Estimates, from a fitted model

# ML-estimated Debye temperature [kelvins]; ML-estimated enthalpy of formation ΔH_f [eV/atom]; ML-estimated melting temperature T_m [K]; ML-estimated average volume per atom [Å³]
TiVMn | 410, -0.16, 1638, 14.23
Sr2NiP24Os8 | 480, -0.58, 1746, 15.49
OsTiSb | 280, -0.41, 1905, 18.95
Cr₂KSe₃ | 210, -0.90, 1329, 23.3
Fe₆LiP₄ | 490, -0.52, 1461, 11.98
B₄Ir (R3̄m, rhombohedral) | 560, -0.18, 1912, 8.17
Co₃CaN | 400, -0.35, 1487, 12.39
Sn₂NdGe₂ | 230, -0.48, 1034, 23.7
Ag₂CaO₂ (C2/m, monoclinic) | 260, -1.41, 1445, 15.13
Nb₀.₈Co₀.₉₅Ni₀.₀₅Sb | 360, -0.35, 1584, 17.61
CsCClN | 120, -0.81, 472, 27.0
Re₂V₄Te₈ | 170, -0.36, 1266, 23.2
FeNaGe | 290, -0.14, 1073, 18.39
Li₀.₈₈Nb₃O₂.₆₅N₁.₃₅ | 450, -2.01, 1993, 11.08
TbTi₁.₇₂Mn₀.₂₈ | 250, -0.07, 1310, 21.3
Pb₃SrN | 150, -0.25, 922, 26.3
Ga₇InSb₈ | 260, -0.20, 897, 29.2
ZnCu3PtO6 | 340, -0.92, 1373, 11.06
Sc₂SrTe₄ | 210, -1.56, 1589, 30.5
LaZr₄Si₂Ni | 320, -0.71, 1784, 20.6
AuSi₂P₃ | 360, -0.25, 1331, 18.64
YTa | 220, 0.05, 2009, 24.2
Li₂Fe₃SiNi₆B₃ | 460, -0.33, 1382, 10.20
CdPt₀.₁Au₀.₉ | 170, -0.22, 938, 18.37